{"formula": "a-Al14.4Hf11.8Zr10.7O55.4N7.6", "xc": "ML-r2SCAN+rVV10", "remark": "a learned potential made the glass", "mass density (ρ) [g/cc]": 6.2}